Surrogate-model predictions (not simulated directly):

Within ML-DFT-PBEsol, Ca2Cu2Mg [Pmma] is found to have a bulk modulus of 40 GPa.
Within ML-DFT-r2SCAN, MgZrN2 [Pnma] is found to have a lattice contribution to the thermal conductivity at 300 K (directional average, single isotope per element, r2SCAN + BTE) of 23 W m-1 K-1.
The (010) surface of TiPSe [Immm] was studied in ML-DFT-r2SCAN, where its surface energy equals 0.6 J m-2.
Within ML-r²SCAN+D4, Ag4Bi8La3Sb4Ti9 [R3m] is found to have a bulk modulus of 77 GPa.
Within ML-r²SCAN+rVV10 with HSE06 band edges, Bi(0001) deposited on Sn-terminated CaSnO3(010) (orthorhombic perovskite type) is found to have a barrier height ΦBn of 1.4 eV.
Within an ML model of a learned potential, amorphous Si84Ti16 oxynitride with 13% N is found to have a density ρ of 2.5 g/cm³.
Within ML-r²SCAN+U, F7Fe2Na2 [Imma] is found to have a valence-band hole effective mass of 19 m_e.
A substitutional chlorine impurity at the oxygen site (ClO) in Ga2O5Si [Cmcm] (in the growth that favours it most) was studied in ML-r²SCAN with HSE06 band edges (remark: further charges may be stable), where its formation energy for EF in the middle of the band gap equals 1.8 eV.